Estimates from a network trained on simulations (not first-principles results).

Within ML-RPBE, the (001) surface of La5PTe4 [I4/mmm] is found to have a RPBE adsorption energy of O of -0.9 eV.

Within ML-RPBE, the (114) facet of Ga2Pt4Sr2As [I-4m2] is found to have an energy of adsorption of CO (GGA-RPBE) of -1.2 eV.

The (010) facet of Mg7Sc2N [Amm2] was studied in an ML model of the study of adsorption in HSE06+D4 (starting from r2SCAN's structures), where its adsorption energy of sulfur from HSE06 with the D4 dispersion correction equals -2.8 eV.

The (010) facet of TiHf2O6 [Pbcn] was studied in ML-r2SCAN, where its r2SCAN Ead(CO) equals -0.6 eV.